V₂AlC(0001)/ZrGeO₄(001) interface; ML-r²SCAN+rVV10 with HSE06 band edges (remark: this method failed a lab check); Schottky barrier to the conduction band 1.20 eV
Pt₃P (Pnma, no. 62), (011) surface; ML-r²SCAN; surface energy 1.21 J m⁻²
HfS₃(001) grown on B(01-12), coincidence cell 2; ML-r²SCAN+rVV10 with HSE06 band edges; E_v(film) - E_v(substrate) -0.99 eV
AlF₃(01-12) covered by MgSiAs₂(001), coincidence cell 2; ML-r²SCAN+rVV10 (remark: this method failed a lab check); work of interfacial separation 0.84 J m⁻²
B2SeS (R3m), Zn on B's site; an ML model of the study of a defect (r²SCAN+rVV10, against HSE06's band edges) (remark: further charges may be stable); defect formation energy E_f (E_F at midgap, most favorable chemical potentials) 1.12 eV
Bi₂Cu₄Sb₂Se₇S (P1, no. 1), point defect Hᵢ; ML-DD-RSH-CAM (remark: further charges may be stable); ε(+/0) − E_v 1.04 eV
Ge/InGaAs (In fraction 0.6875) heterojunction, pseudomorphic on InP(001); ML-HSE06 + SOC (remark: this method failed a lab check); E_v(first layer) - E_v(second layer) 0.58 eV
Cd(0001)/Mg-terminated MgB₂(0001); ML-r²SCAN+rVV10 (remark: this method failed a lab check); work of separation (WoS) 1.47 J m⁻²